Estimates for ideal, clean interfaces

Within ML-r²SCAN+rVV10, Pnma TlF3(010) on R-3m SrNiF6(11-20) is found to have a W_sep of 0.19 J m⁻².
Within ML-r²SCAN+rVV10, a film of cubic NaBr (110) on orthorhombic Sr₃P₄ (100) is found to have a W_sep of 0.49 J m⁻².
Within ML-r²SCAN+rVV10, a film of rhombohedral PdCoO₂ (011̄2) on C15 PrMg₂ (110) is found to have a W_sep of 3.24 J m⁻².
Within ML-r²SCAN+rVV10, a film of hexagonal WC (112̄0) on hexagonal ZrNi₃ (101̄1) is found to have a W_sep of 4.69 J m⁻².
F-43m InSb(100) on P4/nmm PrOCl(001) was studied in ML-r²SCAN+rVV10, where its W_sep equals 0.21 J m⁻².
a film of hexagonal Hf (0001) on tetragonal AgAuF₄ (100) was studied in ML-r²SCAN+rVV10 (remark: this method failed a lab check: work of separation), where its W_sep equals 7.09 J m⁻².
Within ML-r²SCAN+rVV10, a film of hexagonal CaIn₂P₂ (0001) on cubic ZnSe (111)B is found to have a W_sep of 1.08 J m⁻².
Within ML-r²SCAN+rVV10, a film of cementite-type Cr₃C (011) on tetragonal Ca₃BN₃ (110) (remark: this method failed a lab check: work of separation) is found to have a W_sep of 3.18 J m⁻².